Surrogate-model predictions

Crystal; Theory; Work of separation [J m-2]
cubic Ge(100) on top of cubic CsPbBr3(110); ML-estimated r2SCAN+rVV10; 0.52
P-6m2 MoP(10-10) on Pm-3m ZrRu(110); ML-estimated r2SCAN+rVV10; 4.17